Estimates for ideal, clean interfaces

{"formula": "F-43m ZnS(110) on Fd-3m Ca2Nb2O7(110)", "xc": "ML-r²SCAN+rVV10", "work of separation W_sep [J/m^2]": 0.69}
{"formula": "antifluorite Mg₂Si (110)/tetragonal AlInP₂ (112) [zincblende (110)] stack", "xc": "ML-r²SCAN+rVV10", "work of separation W_sep [J/m^2]": 1.13}